Machine-learning estimates, not calculations

formula	space group	system	theory	remark	result
SiC	P63mc	interstitial Ti in charge state +1, 4H	estimated r2SCAN	-	migration barrier 3.03 eV
monoclinic HfO2	P21/c	La atom occupying a Hf site paired with interstitial Fe	ML-estimated HSE06	-	pair binding energy at total charge 0 0.51 eV
sapphire (Al2O3)	-	Ag on Al's site next to interstitial Cu	ML-estimated HSE06	shallow levels aren't counted	ε(+3/+2) above the valence band maximum 0.17 eV
silicon	-	F atom at an interstitial site beside a Ti_Si substitution	ML-estimated HSE06	-	binding energy of the pair in charge state -1 0.62 eV
baddeleyite (ZrO2)	-	extra, interstitial Be atom beside Hf in place of one Zr atom	ML-estimated HSE06	-	binding energy for Hf_Zr(0) + Be_i(+2) → Hf_Zr–Be_i(+2) 0.04 eV